Machine-learning estimates for real and hypothetical materials (not first-principles results):

In2GaAs3 [Cmc21, #36] by ML-HSEsol => optical dielectric constant 11
a-Mg–B–Al–La–O–N (33.6 at.% Mg, 9.5 at.% B, 3.5 at.% Al, 3.5 at.% La, 32.4 at.% O and 17.4 at.% N) by ML-r2SCAN with HSE06's shift (remark: a learned potential made the glass; this method failed a lab check) => estimated band gap energy by the Tauc method 3.8 eV
C2/m Ni3Sn4(100) on P3121 S(10-10), fit 2 by ML-r2SCAN+rVV10 with HSE06 band edges (remark: this method failed a lab check) => barrier height ΦBn 1.3 eV
Sr6LiTl2Cu2Sn4 [R-3m, #166] by ML-r2SCAN+rVV10 => bulk modulus B0 37 GPa
In0.75Ga0.25As/InP on Ge0.875Sn0.125(110) by ML-HSE06 with spin–orbit coupling (remark: this method failed a lab check) => band offset VBM(In0.75Ga0.25As) − VBM(InP) 0.6 eV
CaHgTeSe [R3m, #160] by ML-r2SCAN+rVV10 => directionally averaged lattice thermal conductivity κl at 300 K for a monoisotopic composition (Peierls–Boltzmann equation, r2SCAN) 0.8 W/(m·K)
(Pm,Be)Ox-inserted amorphous SiO2/HfO2 (inserted cations: 75% Pm, 25% Be) by ML-r²SCAN (remark: a learned potential made the glass; this method failed a lab check; the HfO2 is largely crystalline) => threshold voltage shift -0.44 V
YAu/AlN(000-1) by ML-r²SCAN => interface energy E_int 1.4 J/m²
Ca2Bi2Te2S3 [P-3m1], (0001) surface by ML-r2SCAN+rVV10 => ionization potential 6.0 eV
Ti3GaSn2 [P-4m2] by ML-HSE => estimated E_gap 0.0 eV
SrNi2S4(001) slab [P21/m, #11] by ML-r²SCAN => surface energy per unit area 0.6 J/m²
C12H22O4 [P-1, #2], C and H on each other's sites, charge: 0 by ML-r²SCAN => formation energy of a close antisite pair 1.4 eV
amorphous Zr57N43 oxynitride with 30% N by ML-r²SCAN (remark: a learned potential made the glass) => low-frequency dielectric constant 23
K0.5Na0.5TaO3/K0.5Ag0.5NbO3 on KTaO3(001) by an ML model of a dielectric-dependent hybrid with spin–orbit coupling (remark: this method failed a lab check) => band offset VBM(K0.5Na0.5TaO3) − VBM(K0.5Ag0.5NbO3) -0.5 eV
BaSrTiO4 [Pnma, #62], La_Sr defect by an ML model of the study of a defect (r2SCAN, against HSE06's band edges) (remark: further charges may be stable) => defect formation enthalpy at mid-gap EF under the growth conditions most favourable to the defect -1.4 eV
SrMn4S8 [R-3m, #166] by ML-r²SCAN => shear modulus of elasticity 20 GPa
largely disordered BeZr on amorphous HfO2 with 7 O/nm² between them by ML-r²SCAN (remark: a learned potential made the glass; this method failed a lab check) => EWF 3.5 eV
Hf2P2O [P63/mmc, #194] by ML-r²SCAN (remark: without LO-TO splitting) => ω_max(Γ) 536 cm-1
GaP/In0.625Ga0.375As on InP(001) by ML-HSE06 with spin–orbit coupling (remark: this method failed a lab check) => band offset CBM(In0.625Ga0.375As) − CBM(GaP) -0.4 eV
BaC2O4 (barium oxalate) [Pmna, #53] by ML-HSE => optical dielectric constant 2.5
interface of GaN with Mg0.375Cd0.0625Zn0.5625O, coherently strained to (0001)-oriented GaN by ML-HSE06 with spin–orbit coupling (remark: this method failed a lab check) => band offset VBM(GaN) − VBM(Mg0.375Cd0.0625Zn0.5625O) 0.2 eV
Mo3Co2SiN [Fd-3m], neutral N vacancy, N-rich by ML-r²SCAN => defect formation enthalpy ΔHf 2.0 eV
MnPd12Au10 [Cmcm], (110) surface by ML-r²SCAN => vacuum work function 5.1 eV
La2PtGa [P21/m, #11] by ML-r²SCAN => ωp 2.9 eV